Surrogate-model predictions

When a PtCoO₂(0001)/Li₂Se(111) junction is calculated with ML-r²SCAN+rVV10 (remark: this method failed a lab check: work of separation), the work of separation is 1.82 J/m².

When a TmTl(111)/Hf₃Al₃C₅(0001) junction is calculated with ML-r²SCAN+rVV10, the work of separation is 2.54 J/m².

When the Si₃N₄(101̄0) (β-silicon nitride type)/Pd(001) interface is calculated with ML-r²SCAN+rVV10 (remark: this method failed its lab check), the work of separation is 2.58 J/m².

We ran ML-r²SCAN+rVV10 on the fluorite-structured SrF₂(110)/Sr(001) interface (remark: this method failed a lab check: a work of adhesion's change between two substrates) and found that its work of separation is 0.5 J/m².

When Fm-3m Pt(100) on Im-3m K(111) is calculated with ML-r²SCAN+rVV10, the work of separation is 1.96 J/m².

We ran ML-r²SCAN+rVV10 on a Pt(111)/KMgF₃(100) junction (remark: this method failed a lab check: work of separation) and found that its work of separation is 0.65 J/m².

We ran ML-r²SCAN+rVV10 on a Zn(0001)/ZrB₂(101̄1) junction and found that its work of separation is 2.22 J/m².

We ran ML-r²SCAN+rVV10 on a Ba₂Nb₅O₉(001)/Ta₂Se(001) junction and found that its work of separation is 0.79 J/m².